# Values estimated by a neural network for known or invented materials (not calculations)

According to ML-DFT (r2SCAN), tetragonal Mg2Rh2Al (space group P4/mbm) has a root-mean-square Fermi velocity of 7.6 ×10⁵ m/s. According to ML-DFT (r2SCAN), monoclinic ordered Rb0.5Li1.5Se (space group C2/m) has an estimated change in band gap per unit volumetric strain of -3.7 eV. At the ML-DFT (r2SCAN) level, Mg3Zr8Si2Ge5 (space group Fm-3m) shows a visible light transmittance of a 10 nm film of 24 %. According to ML-DFT (r2SCAN), Sr5Nd2Zn17In (space group P42/mmc) has a modulus of elasticity in tension of 64 GPa. According to ML-DFT (r2SCAN), hexagonal CeCoAl (space group P-62m) has a longitudinal speed of sound of 4.6 km/s. At the ML-DFT (r2SCAN) level, rhombohedral ZrAlO2 (space group R-3m) shows a Poisson's coefficient ν of 0.27. According to ML-hybrid DFT (HSE06), cubic Ba4Ga6WO16 (space group I-43m) has a below-bandgap Fresnel reflectance of 0.07. According to ML-DFT (r2SCAN), tetragonal Mg4Al2In9Ir2 (space group P4/mbm) has a density of states at the Fermi level of 0.35 per eV per atom. According to ML-DFT (r2SCAN), tetragonal SrGd2GeSe4O2 (space group P-421c) has a vibrational free energy at 100 K of 30 meV atom⁻¹. At the ML-DFT (r2SCAN) level, ZnNb4Cl10 (space group P1) shows a second-order elastic constant C11 of 56 GPa. According to ML-r²SCAN with HSE06 band edges, Sb at the Ge position in rhombohedral Al6Ge5 (space group R-3c) (in the growth that favours it most) (remark: further charges may be stable) has a formation energy at the VBM for charge state 0 of 1.1 eV. According to ML-DFT (r2SCAN), Sr2Ir5Ag3 (space group Ibam) has an ωp,min of 1.6 eV.